Estimated by a model fitted to DFT

Vacancy-assisted Ta on Ga sites (with V_Ga) carrying total charge -1 in Ga2O3 [C2/m] (β-phase) was studied in ML-estimated HSE06, where its energy barrier for diffusion (excluding formation) equals 2.78 eV.
Within ML-HSE06, Te on O's site next to Ti on Ge's site in quartz-type GeO2 (remark: shallow levels aren't counted) is found to have an energy of the +3/+2 transition above the valence band top of 0.68 eV.
Within ML-predicted r2SCAN, Nb substituting B and migrating via a B vacancy in the -1 charge state in BN (zinc-blende) is found to have a migration barrier of 3.81 eV.
The Ge_Al-Mg_Al complex in cubic AlAs was studied in surrogate HSE06, where its equilibrium binding energy at mid-gap equals 0.37 eV.
Within ML-predicted HSE06, interstitial H adjacent to the Y_Si substitutional defect in α-quartz SiO2 is found to have a complex binding energy for total charge +2 of 0.7 eV.
Within ML-HSE06, the nearest-neighbour configuration of Se on the O sublattice and substitutional Ge on the Zn site in wurtzite ZnO (remark: shallow levels aren't counted) is found to have a +2/+1 charge-state transition energy above the VBM of 2.25 eV.
Hf in interstitial configuration, q = +4 in ZrSiO4 [I41/amd] (zircon-type) was studied in ML-r2SCAN, where its kinetic barrier to long-range diffusion equals 1.42 eV.
Within ML-estimated HSE06, the Ta-on-Ce substitution directly beside a single Al atom replacing Ce in ceria (CeO2) (remark: shallow levels aren't counted) is found to have a transition level above valence band (+2/+1) of 0.81 eV.
An interstitial Cu atom directly beside Ni on the Ga sublattice in α-GaN was studied in ML-estimated HSE06, where its energy released by the reaction Ni_Ga(-1) + Cu_i(+1) → Ni_Ga–Cu_i(0) equals 0.98 eV.
Within ML-estimated HSE06, the Ag_Si substitutional defect as a nearest neighbour of S occupying one Si site in silicon is found to have a binding energy with the Fermi level at mid-gap of 2.09 eV.
Be substituting for Zr beside Ag on the Zr site in Hf0.5Zr0.5O2 in hafnia's polar orthorhombic form, with Hf and Zr in alternate (001) planes was studied in ML-estimated HSE06, where its binding energy, neutral complex from neutral partners equals 1.58 eV.
Within ML-estimated r2SCAN, interstitial Ta in the +3 charge state in monoclinic ZrO2 is found to have a diffusion barrier of 2.46 eV.
Within ML-HSE06, the Ag_Ge-In_Ge pair in germanium is found to have a reaction energy gain for Ag_Ge(-1) + In_Ge(-1) → Ag_Ge–In_Ge(-2) of 0.29 eV.
Within ML-predicted HSE06, a single Zn vacancy and substitutional B on the Ga site side by side in InGaZnO4 [P2/m] (an ordered alloy) is found to have a binding energy (positive if they attract) (B_Ga(0) + v_Zn(-1) → B_Ga–v_Zn(-1)) of 0.46 eV.
A nearest-neighbor pair of a missing As atom and K on the B site in zinc-blende BAs was studied in ML-predicted HSE06, where its Fermi-level-dependent binding energy at the conduction band's bottom equals 2.53 eV.
Within surrogate HSE06, the O_C-Cl_i complex in 4H-SiC (remark: shallow levels aren't counted) is found to have a transition level above valence band (+3/+1) of 0.4 eV.
Be on Hf's site next to La on Hf's site in polar orthorhombic HfO2 was studied in estimated HSE06, where its binding energy of the complex formed via Be_Hf(+1) + La_Hf(0) → Be_Hf–La_Hf(+1) equals 1.59 eV.
As migration by the interstitial mechanism in ZnS [F-43m] (zinc-blende, charge +3) was studied in ML-estimated r2SCAN, where its migration barrier equals 1.18 eV.
Cd(Al) diffusing via V(Al) in charge state -4 in Al2O3 (θ-phase) was studied in estimated r2SCAN, where its activation energy for migration equals 2.39 eV.
Within estimated r²SCAN, vanadium migration by the interstitial mechanism in Sc2O3 [Ia-3] (bixbyite, charge +1) is found to have a migration barrier of 1.69 eV.
Substitutional Ga on the Si site and a single Sr atom replacing Si on neighbouring sites in β-Si3N4 was studied in surrogate HSE06, where its pair binding energy (Ga_Si(-1) + Sr_Si(-1) → Ga_Si–Sr_Si(-2)) equals -0.31 eV.
The Fe interstitial as a nearest neighbour of P at a site normally held by Te in ZnTe [F-43m] was studied in ML-HSE06, where its association energy for P_Te(-1) + Fe_i(+1) → P_Te–Fe_i(0) equals 0.61 eV.
Within estimated HSE06 hybrid DFT, a Si-on-Al substitution next to the vanadium interstitial in AlN (aluminium nitride) (remark: shallow levels aren't counted) is found to have a (−/2−) defect level above the top of the valence band of 5.54 eV.
The 1NN complex of the Sn_In substitutional defect with the Be_In substitutional defect in bixbyite In2O3 was studied in estimated HSE06, where its binding energy (positive if they attract) (Fermi level at mid-gap) equals 0.43 eV.